Neither calculated nor measured, every value below is a machine-learned model's estimate of what the named method would find. Some random noise has been added.

The energy of segregation (dopant at the optimal interface site minus dopant in the semiconductor) for an extra Ni atom between lattice sites at the plane of contact between amorphous ZrO1.71N0.19 and SiGe3(001) (remark: an idealized interface; a learned potential made the glass), according to ML-predicted r2SCAN, is -0.6 eV.
The overall binding energy for a single AlZn3V defect in germanium (remark: all defects neutral), according to ML-predicted HSE06, is about 3.2 eV.
Within ML-predicted r2SCAN+rVV10, the relaxed interfacial work of separation for the W(110)/B-type pentoxide-type Nb2O5(111) interface after the addition of a sheet density of 1.4e15 N atoms per cm² (remark: this method failed a lab check: a work of adhesion's change between two substrates) comes to about 0.4 J/m².
If ML-predicted HSE06 is used for anatase TiO2 containing substitutional Te on the O site and interstitial Mo as nearest neighbours, the resulting neutral-pair binding energy is 0.5 eV.
Going by ML-predicted HSE06, the defect-defect binding energy for a complex of the Cu_i defect and the Cu-on-Be substitution at nearest-neighbour separation in BeO (P63mc) (remark: all defects neutral) should be 6.63 eV.
Result for Ge containing one Nb atom in an interstitial position attached to a single Sn2V defect, ML-predicted HSE06 level, interstitial binding energy (relative to the existing neutral cluster and a distant neutral interstitial, positive if bound): 2.44 eV.
Within the ML-predicted r2SCAN+rVV10 approximation, the film-substrate work of separation (including relaxation, with the impurity remaining on the surface where it is more stable) for the Cu(111)/MnP-type NiGe(111) interface with 11.0 N atoms per square nanometre (remark: this method has passed no lab check, and failed one on pairs that react) takes the value 1.1 J/m².
The predicted energy of segregation (dopant at the optimal interface site minus dopant in the semiconductor) for a substitutional Sb atom sitting between the Sc2Pt film and the Si(110) surface (remark: an idealized interface), using ML-predicted r2SCAN, is -1.4 eV.
Within the ML-predicted HSE06 approximation, the neutral complex binding energy for a defect pair in orthorhombic Si2N2O with Al on the N sublattice next to a single Nb interstitial takes the value 3.4 eV.
Entry for the Ta5Si3/Ge(001) interface with the As-on-Ge substitution (remark: an idealized interface): ML-predicted r2SCAN segregation energy (dopant energy at the best interface site minus that inside the semiconductor) = -1.4 eV.
With the ML-predicted r2SCAN functional, the dopant segregation energy for one Mg atom in place of a host Si atom at the buried interface of Re (hcp)-covered Si(001) (remark: an idealized interface) works out to about -3.41 eV.
The association energy (energy released on pairing, with all species neutral) for the F_Si substitutional defect and Au at a site normally held by Si in adjacent positions in the Si lattice, according to ML-predicted HSE06, is 2.2 eV.
Note that the ML-predicted HSE06 pair binding energy for the 1NN complex of the Ta interstitial with a substitutional Mg atom in Si (remark: all defects neutral) is 2.2 eV.
In the ML-predicted HSE06 description of the nearest-neighbour configuration of a single Sb atom replacing Ge and one Zr atom in an interstitial position in Ge, the neutral binding energy (referenced to the two isolated neutral defects, positive if pairing is favoured) is about 0.2 eV.
Checked the ML-predicted HSE06 pairwise binding energy for the nearest-neighbour configuration of substitutional O and substitutional Cr on the Ge site in Ge (remark: all defects neutral) and got 2.41 eV.
According to ML-predicted r2SCAN, the work of separation after relaxation for Ni(111) bonded to corundum-type Al2O3(11-20) with 7.0 Mg atoms per square nanometre in between (remark: not checked against measurements) equals 1.42 J/m².
The ML-predicted HSE06 functional places the binding energy (cost of moving the two defects far apart, all species neutral) for Pt at a site normally held by Si directly beside a single Cr interstitial in α-quartz SiO2 at 8.9 eV.
With the ML-predicted r2SCAN functional, the dopant segregation energy (positive if the dopant prefers the semiconductor interior to every interface site) for an extra Pd atom between lattice sites located at the Ge(110)/Mo (bcc) boundary (remark: an idealized interface) works out to -2.51 eV.
